Surrogate-model predictions

{"formula": "m-HfO2", "case": "As in place of one Hf atom paired with a Ti atom occupying a Hf site", "xc": "ML-HSE06", "remark": "shallow levels aren't counted", "position of the -2/-4 level above the VBM [eV]": 5.01}